Crystal  Symmetry  Method  Result
NiPt$_{5}$Se$_{3}$  Pc  ML-r²SCAN  volume per atom 17 A^3/atom
HSb$_{3}$O$_{8}$  P2$_{1}$/c  ML-r²SCAN  magnetization M 0.00 μB per atom
Ag2HfO3  C2/c  ML-r2SCAN+rVV10  effective hole mass for density of states calculations 4 m_0
Sn$_{3}$Al$_{37}$Hf$_{6}$  P6/mmm  ML-r²SCAN  volume-specific absorption cross-section σ$_{abs}$/V of a small sphere in H₂O (400–700 nm) 7.8 μm²/μm³